Surrogate-model predictions

crystal	functional	ideal work of separation [J/m2]
Cmcm TlI(001) on Fm-3m YN(100)	ML-r2SCAN+rVV10	0.47
fcc gold(110) with a cubic Ta<sub>3</sub>Al<sub>2</sub>C(110) overlayer	ML-r2SCAN+rVV10	4.04